Estimates, from a fitted model

For each compound: ML-estimated band gap [eV]; ML-estimated high-frequency dielectric constant; ML-estimated bulk modulus [gigapascals]; ML-estimated elastic modulus [GPa]
SbBrO = 2.99 5.5 25 36.8
Mo(ClO)<sub>2</sub> = 2.82 4.13 19 29.8
Na<sub>0.15</sub>Tl<sub>0.85</sub>ScP<sub>2</sub>S<sub>7</sub> = 2.32 5.3 23 31.7
Pt<sub>2</sub>PbS<sub>4</sub> = 0.83 12.6 65 68
Ba<sub>3</sub>As<sub>1.5</sub>In<sub>0.5</sub>S<sub>6</sub> = 2.41 5.1 35 43.6
Cd0.9Mg0.1Se = 1.97 5.9 53 41.3
KDyCdTe3 = 1.77 6.7 22 33.1
Ba<sub>3</sub>PO<sub>5</sub>F [P2<sub>1</sub>/c] = 5.66 3.01 73 78
TmSc(FeO3)2 = 1.83 5.1 180 219
Al<sub>0.06</sub>Cd<sub>0.94</sub>Sb<sub>0.05</sub>Te<sub>0.95</sub> = 1.46 7.5 41 38.7
ZnW<sub>0.83</sub>Mo<sub>0.17</sub>O<sub>4</sub> = 3.41 4.57 140 133
SmZn<sub>0.75</sub>Ni<sub>0.25</sub>AsO = 1.07 9.9 90 110
Li2Ga2SiS6 = 4.07 4.61 38 56
MgMoS<sub>0.2</sub>O<sub>3.8</sub> = 4.15 3.22 69 76
ZnH2C2BrAs3 [P2_1/c] = 2.41 4.75 16 22.8
RbIn<sub>3</sub>As<sub>6</sub>Se<sub>11</sub> = 1.62 8.4 21 30.7
RbZrFeSe<sub>3</sub> = 0.65 7.2 30 41.3
Al4InBiS9 = 2.22 5.8 39 54
CuSbPbS1.64Se1.36 = 1.04 12.1 36 45.8
P<sub>0.4</sub>As<sub>0.6</sub>F<sub>5</sub> = 7.90 1.75 9 14.3
Ag<sub>3</sub>GaS<sub>3</sub> [R3m] = 1.88 6.5 46 32.0
Cd<sub>2</sub>Ga<sub>2</sub>S<sub>5</sub> [R3m] = 2.89 6.0 57 55
Al<sub>3</sub>In<sub>10</sub>SbAs<sub>12</sub> = 0.81 11.1 62 75
calcium metaplumbate = 2.32 5.1 130 144
K<sub>2</sub>HgSe<sub>2</sub> = 2.38 4.46 20 25.1
SmMgAsO = 2.00 7.4 90 123
Mg<sub>0.79</sub>Sn<sub>0.21</sub>O = 3.73 4.07 120 186
Ga3Ag5GeTe9 = 0.66 10.2 38 40.4
Bi2Te1.61S1.39 [R-3m] = 0.24 23.8 41 49.6
Cs<sub>0.98</sub>K<sub>0.02</sub>YZnSe<sub>3</sub> = 2.52 5.1 27 40.9
Rb2NaBiI6 [Fm-3m, cubic] = 1.78 4.62 13 17.5
Mg<sub>0.4</sub>Zn<sub>0.6</sub>CN<sub>2</sub> = 4.54 3.21 71 66